Estimated by a model fitted to DFT

Fm-3m NbN(100) on Fm-3m ThN(111) | estimated r²SCAN+rVV10 | separation work 2.71 J/m²
I4/mmm TiAl₃(101) on a P3̄m1 BaMg₂Bi₂(101̄1) substrate | estimated r²SCAN+rVV10 (remark: this method failed a lab check: work of separation) | separation work 1.25 J/m²
AgMg(110) on zircon-structured ScPO₄(100) | estimated r²SCAN+rVV10 (remark: this method failed a lab check: a work of adhesion's change between two substrates) | ideal work of separation (W_sep) 0.78 J/m²
Pmn2₁ WTe₂(001) on a Pnma MoGe₂(001) substrate | estimated r²SCAN+rVV10 | separation work 1.32 J/m²
R3̄m NaScO₂(101̄4) on a Fm3̄m MgO(100) substrate | estimated r²SCAN+rVV10 | separation work 0.67 J/m²
Fm-3m NiSi2(110) on I4/mmm TiGa3(112) | estimated r²SCAN+rVV10 | separation work 2.2 J/m²
I4/mcm Zr₂Ni(211) on an I4₁/amd TbVO₄(110) substrate | estimated r²SCAN+rVV10 (remark: this method failed a lab check: work of separation) | separation work 2.6 J/m²
I4/mmm Ba₄As₂O(110) on an Immm CsO(010) substrate | estimated r²SCAN+rVV10 | separation work 0.47 J/m²